Within ML-r²SCAN, SrTa2Ge2 [Cmcm] is found to have an electrical resistivity at 300 K of 48 uOhm cm. monoclinic Na2B2Se7 [C2/c] was studied in ML-HSE06, where its predicted electronic band gap equals 2.49 eV. Within ML-r²SCAN+rVV10 with HSE06 band edges, Fm-3m Au(100) on Pbca ZnAs(001) (remark: this method failed a lab check) is found to have an n-type SBH of 0.80 eV. Within ML-r²SCAN, monoclinic KHg2I5 [P2_1/m] is found to have an ε_∞ of 4.79.